MoMnP (Pnma); ML-r2SCAN; heat of formation: -0.52 eV atom⁻¹
RaPdO2 (Cmcm), point defect Ra_Pd, optimal growth conditions for forming the defect; ML-r2SCAN+rVV10 with HSE06 band edges (remark: further charges may be stable); ΔHf (EF = E_VBM + Eg/2): 2.53 eV
largely disordered LaZr–amorphous SiO2 interface; ML-r2SCAN (remark: a learned potential made the glass; this method failed a lab check); metal gate effective work function: 3.08 eV
C8H6CdCl2N4 (Cmcm); ML-r2SCAN+rVV10 (remark: without LO-TO splitting); top zone-centre optical mode: 3272 1/cm
Sr2Ca3Cu5H15 (P2_1); ML-r2SCAN; mh*: 1.54 m_e
a-Ca0.81Ti0.14B0.05; ML-r2SCAN (remark: a learned potential made the glass; the modulus is about 15% above a fully relaxed glass's); Young's modulus: 19.0 GPa
CaWO4 (I41/a), F on O's site, in the growth that favours it most; ML-r2SCAN with HSE06 band edges (remark: further charges may be stable); ΔHf (EF = E_VBM + Eg/2): 0.44 eV
Li5Bi6SbRu3O23 (P-31m); ML-r2SCAN; estimated E_gap: 0.00 eV